Approximate values from a learned model for possibly hypothetical materials (not calculations).

Within ML-r2SCAN+rVV10, Pm-3m VRh3(111)/I4/m Ti5Se4(110) is found to have a contact potential difference Φ(film) − Φ(substrate) of 1.54 eV. W6Zr2N (Fm-3m) was studied in ML-r2SCAN meta-GGA, where its Poisson's ratio equals 0.307. Within ML-r2SCAN meta-GGA, neutral Vac_Ga in cubic AlGa (Pm-3m) (Ga-rich) is found to have a defect formation energy (no ionic relaxation) of 0.419 eV. Within ML-r2SCAN meta-GGA, monoclinic Al2Eu3P6Sc5 (Cm) is found to have a reflection dip wavelength λ_dip of 602 nm. orthorhombic CaRh2SnSr (Amm2) was studied in ML-r2SCAN meta-GGA, where its atomic volume equals 23.7 Å^3/atom. Within ML-r2SCAN meta-GGA, monoclinic H4In9Pt9Zr12 (C2/m) is found to have a θD of 305 K. Within ML-r2SCAN meta-GGA, hexagonal SrZn2 (P6/mmm) is found to have an interband contribution to ε2 at 3 eV of 3.28. Within ML-r2SCAN meta-GGA, Zn2OSe (Cmc21) is found to have a Poisson's ratio of 0.347. Within ML-HSE06+D3, tetragonal CdOPPr (P4/nmm) (remark: 4f levels left out) is found to have a predicted band gap including spin-orbit coupling of 1.92 eV. the ScNi2/Ge(100) metal-semiconductor junction was studied in ML-r2SCAN with HSE06 band edges (remark: this method failed a lab check), where its p-type Schottky barrier equals 0.33 eV. Within ML-r2SCAN meta-GGA, RbKSnS3 (P-1) is found to have a predicted direct-gap volume deformation potential aV of -1.25 eV. Within ML-r2SCAN meta-GGA, SrLaNb3 (Cmcm) is found to have an interband contribution to ε2 at 1.5 eV of 26.8. tetragonal P4SiSr4 (P42/nmc) (at 300 K) was studied in ML-r2SCAN meta-GGA, where its median τ of heat-carrying phonons equals 25.9 ps. monoclinic N4NiWZr (P2/c) was studied in ML-r2SCAN meta-GGA, where its first-order pressure coefficient of the electronic gap equals -13 meV/GPa. Within ML-r2SCAN meta-GGA, trigonal CIn2NNb4 (P-3m1) is found to have a smallest eigenvalue of the unscreened plasma frequency tensor of 2.37 eV. Within ML-r2SCAN+rVV10, amorphous Al0.71B0.29O1.5 (remark: a learned potential made the glass) is found to have a mean cation coordination number of 4.21.